Estimates, from a fitted model

Columns: ML-estimated bandgap [eV]; ML-estimated characteristic Debye temperature [K]; ML-estimated rigidity [gigapascals]
Se0.95S0.05I4: 1.26 98.5 4.90
AgIn0.8Sn0.2O2: 2.77 294 35.2
SnO0.67Te0.33: 0.58 216 20.1
Al0.02Ga0.98N: 3.39 632 117
NaPrNb2O7: 3.53 427 56
La2Pb2S5: 1.47 233 29.7
Mg0.97Mn0.03Se: 4.13 354 39.9
thallium(I) orthovanadate: 2.56 156 10.3
C0.94B0.06: 3.20 1468 245
La4SbInSe9: 1.50 218 24.5
CaGeP3Br6N5: 3.53 209 11.5
Mg6Be2NiSeS8: 2.45 430 36.9
Na1.9Cu0.1ZnSn2Se6: 1.94 169 10.1
I4/mmm Yb2Li2Ti3S10: 0.99 304 27.6
Sb2Se2.7S0.3: 1.17 177 14.3
potassium metathiosilicate: 3.75 230 9.1
Mg2SiO3.7Te0.3: 5.51 598 58
Li6TmB3O9: 6.51 559 42.1
Rb0.75Cs1.25PbCl6: 2.99 124 5.4
Rb0.95Cs0.05H: 4.70 182 7.7
I4/mcm BaPr2HgSe5: 1.79 196 24.6
P6_3/mmc MoSe1.2Te0.8: 1.31 233 31.9
Na0.97Tl0.03CeS3: 2.06 251 18.8
Zn0.06Cd2.94TeS2: 1.81 191 16.8
CaZn2H8Os: 3.08 369 31.9
Pr0.04La1.96NCl3: 4.16 244 22.8
TlAsSe1.9S0.1: 1.40 141 10.0
Zn(BeN)2: 3.57 767 110
Cs1.9Rb0.1PtCl6: 2.17 132 6.7
P2_1/c Bi0.04Sb1.96Se3: 1.11 174 14.5
Bi2Se2.66S0.34: 0.40 179 20.5
Cmc2_1 Ba2TmInSe5: 2.28 208 22.8